| crystal | symmetry | method | result |
|---|---|---|---|
| In2Ge3Sb2 | R-3m | ML-r2SCAN+rVV10 | volume per atom 27.1 A^3/atom |
| Ag<sub>6</sub>SeSF<sub>2</sub> | Pm-3m | ML-r2SCAN meta-GGA | predicted direct band gap with SOC 0.79 eV |